Approximate values from a learned model for materials that may not exist (not simulated directly):

## Na$_{2}$HfLa$_{2}$O$_{6}$ in C2/m
ML-DFT-r2SCAN results
hole density of states mass: 5.9 m_e

## CdLi$_{2}$GeS$_{4}$ in I$\bar{4}$2m
ML-r2SCAN+rVV10 and r2SCAN results
largest shear d: 11.5 pC/N

## SrBa$_{3}$Si$_{4}$Te$_{12}$ in P2$_{1}$/m
ML-DFT-r2SCAN results
estimated gap slope with log volume: 1.78 eV

## Pnma Ca3SiO(001) on F-43m SiC(110), fit 2
ML-r2SCAN+rVV10 results
shortest distance across: 2.21 Å

## tungsten sulfoselenide in P6$_{3}$cm
ML-DFT-r2SCAN results
birefringence: 1.375

## barium orthoplumbate in I4/mmm
ML-DFT-r2SCAN results
widest phonon gap: 17 cm-1

## C$_{16}$H$_{12}$Cl$_{2}$MnN$_{8}$ in P$\bar{1}$
ML-DFT-HSE06 results
electronic polarisability: 40.6 Å³ per formula unit

## Cr$_{2}$WTi$_{3}$ in P4/mmm
ML-DFT-r2SCAN results
log moment slope with log volume: 2.77

## Sm$_{3}$YS$_{6}$ in P2$_{1}$/m
ML-r2SCAN shifted to the HSE06 gap results
birefringence at long wavelengths: 0.0247

## Ir$_{2}$GeO$_{7}$ in C2/c
ML-DFT-r2SCAN results
lead of parallel spins over the best other order: -11 meV per magnetic atom

## Ti$_{4}$Zr$_{6}$B$_{5}$N$_{5}$ in Ibca
ML-DFT-r2SCAN results
Young's modulus: 409 GPa

## Ni (100)/SrAu$_{2}$O$_{4}$ (110) Schottky contact
ML-r2SCAN+rVV10 with HSE06 band edges results
remark: this method failed a lab check
hole barrier: 1.85 eV

## silver(I) nitrate in R$\bar{3}$c
ML-DFT-r2SCAN results
vibrational free energy (298 K): 43 meV/atom

## Cs3La6Te5Au13 in P-6m2
ML-DFT-r2SCAN results
colour CIELAB (L*): 66.2

## Ra3Lu2Ge4O14 in P21, at 300 K
ML-DFT-r2SCAN results
lattice thermal diffusivity: 0.73 mm²/s

## Zn4Be3Si3O12Se in P-43n
ML-DFT-r2SCAN results
largest longitudinal g: 8 mV m/N